Learned estimates of DFT results for possibly hypothetical materials (not simulated directly).

formula	theory	γ_int [J/m^2]
Hf2Si on AlGaSb2(110)	ML-r2SCAN	1.01
TaRu/CdS(0001) interface	ML-r2SCAN	0.21